hafnium titanate (I-4m2); ML-r2SCAN meta-GGA; highest longitudinal phonon frequency at gamma 838 cm-1
Er2 Ge1 Pd2 S9 (P6<sub>3</sub>/m); ML-r2SCAN meta-GGA; highest longitudinal phonon frequency at gamma 425 cm-1
Co1 F4 Na2 (P2<sub>1</sub>/c); ML-r2SCAN+U; highest longitudinal phonon frequency at gamma 509 cm-1
Na3LiMo6Se8 (P-1); ML-r2SCAN meta-GGA; highest longitudinal phonon frequency at gamma 340 cm-1
C1 F2 Ga2 (R-3m); ML-r2SCAN+rVV10; highest longitudinal phonon frequency at gamma 864 cm-1
Ca2 Ge1 Se3 Te1 (P-3m1); ML-r2SCAN+rVV10; highest longitudinal phonon frequency at gamma 302 cm-1
sodium tetrafluoroaurate (C2/c); ML-r2SCAN meta-GGA; highest longitudinal phonon frequency at gamma 624 cm-1
LaTiClF6 (P-1); ML-r2SCAN meta-GGA; highest longitudinal phonon frequency at gamma 700 cm-1
Zn4TeSeS2 (I-42m); ML-r2SCAN+rVV10; highest longitudinal phonon frequency at gamma 319 cm-1
GaGeBi2S7 (P21/c); ML-r2SCAN+rVV10; highest longitudinal phonon frequency at gamma 418 cm-1
Tl2SiSe3 (P-1); ML-r2SCAN+rVV10; highest longitudinal phonon frequency at gamma 474 cm-1
K2CdThS4 (P2/m); ML-r2SCAN meta-GGA; highest longitudinal phonon frequency at gamma 304 cm-1